Machine-learning estimates, not calculations

Pbam Ru₅Si₃(110) on a P6₃/mmc Tm(0001) substrate / ML-predicted r²SCAN+rVV10 / ideal work of separation: 4.3 J/m^2
Li(110) on TaN-ended TaN(10−11) (tungsten carbide structure) / ML-predicted r²SCAN+rVV10 (remark: this method has passed no lab check, and failed one on pairs that react) / ideal work of separation: 2.3 J/m^2
P-1 HfZrO₄(110) [baddeleyite (110)] on a R-3m LaCuO₂(11-20) substrate / ML-predicted r²SCAN+rVV10 / ideal work of separation: 1.5 J/m^2
Fd-3m MgAl₂O₄(100) on a Fm-3m MgS(100) substrate / ML-predicted r²SCAN+rVV10 / ideal work of separation: 1.3 J/m^2